# Machine-learning estimates

ML-r2SCAN+rVV10 gives amorphous Ge18Te59Si23 (remark: a learned potential made the glass) a Young's modulus of 20.5 GPa.
ML-r²SCAN predicts that a dilute Mn solute in Pd (Fm-3m) has a heat of solution from its element of -1.64 eV.
ML-r2SCAN+U predicts that a (103)-oriented surface of monoclinic La2O6RhRu (No. 14) (from the bulk band edges) has an ionization potential of 4.39 eV.
ML-r2SCAN+rVV10 gives the single-layer PtSe2/TiO(110) interface a unrelaxed work of separation of 2.35 J/m².
ML-r2SCAN+rVV10 predicts that orthorhombic RhS3Y4 (No. 65) has a plasma frequency of 2.97 eV.
ML-r2SCAN with HSE06's shift predicts that melt-quenched amorphous LaSiOx (La:Si = 97:3) (remark: a learned potential made the glass; this method failed a lab check) has a predicted Tauc gap of 4.89 eV.
ML-r²SCAN predicts that a single silver impurity atom in alpha-Ta has a heat of solution from its element of 1.00 eV.
ML-HSE gives H in an interstitial position in tetragonal KOPd (No. 139) (remark: further charges may be stable) a transition level above valence band (0/-1) of 1.63 eV.
ML-r²SCAN predicts that monoclinic Ag2CuO7P2 (No. 15) has an electronic permittivity of 3.44.
ML-r²SCAN gives monoclinic Hf4LiN6Na (No. 5) a bulk modulus of 175 GPa.
ML-r²SCAN predicts that orthorhombic CuO4Rh2 (No. 62) has a predicted band gap of 0.19 eV.
ML-r2SCAN+rVV10 predicts that K3Y2BiS6 (C2/m) has a bulk modulus of 47.7 GPa.
ML-r²SCAN predicts that YScPd2Ge4 (Amm2) has a plasma frequency of 4.35 eV.
ML-r²SCAN gives orthorhombic Ba2Ga5Pt (No. 63) a plasma frequency of 2.69 eV.
ML-r2SCAN+rVV10 gives rhombohedral AsDySe3 (No. 160) a formation energy of -1.06 eV/atom.
ML-r²SCAN gives hexagonal AgMg3Ta5 (No. 193) a formation energy of 0.18 eV/atom.
ML-r²SCAN predicts that a (10-14)-oriented surface of rhombohedral K3Li4O16SnY7 (No. 160) has a surface energy of 0.95 J/m2.
an ML model of the study of adsorption in HSE06 (starting from r2SCAN's structures) predicts that the (321) surface of V (Pm-3n) has an adsorption energy of H by HSE06 of -1.23 eV.
ML-r²SCAN predicts that Ba4Se3S3O16 (C2/c) has a shear modulus of 16.3 GPa.
ML-r²SCAN predicts that a (101)-oriented surface of monoclinic BeH5In (No. 4) has an ionization potential of 6.92 eV.
ML-r2SCAN with HSE06 band edges predicts that a Cr atom occupying a Sc lattice site in cubic AuScSn (No. 216) (remark: further charges may be stable) has a transition level above valence band (0/-1) of 0.09 eV.
ML-r²SCAN predicts that a film of Cr3Zn on HfO2 (remark: a learned potential made the glass) has a unrelaxed work of separation of 1.87 J/m².
ML-r²SCAN gives VRh6P5 (Cmmm) a bulk modulus of 206 GPa.
ML-r²SCAN gives a single niobium impurity atom in hexagonal Ba (No. 194) a heat of solution from its element of 1.80 eV.